{"formula": "FeBe2Si3(310) surface", "sg": "No. 108", "xc": "ML-DFT-r2SCAN", "CO adsorption energy (r2SCAN) [eV]": -1.91}
{"formula": "Ra2InPaO6(021) surface", "sg": "No. 21", "xc": "ML-DFT-r2SCAN", "OH adsorption energy (r2SCAN) [eV]": 0.18}